Q: What does ML-r²SCAN give for RbBa4Sr6B3H30 (Cm)?
A: The estimated band gap is 3.18 eV.